Estimates for ideal, clean interfaces

We ran surrogate r2SCAN+rVV10 on cubic YNi2(100) covered by orthorhombic ScSi(001) and found that its work of separation per unit area is 2.82 J/m2.